Surrogate-model predictions

- Cm AlGa3N4(010) [wurtzite (11-20)] on C2/c LaNbO4(010): ML-estimated r2SCAN+rVV10 work of interfacial separation 1.9 J/m^2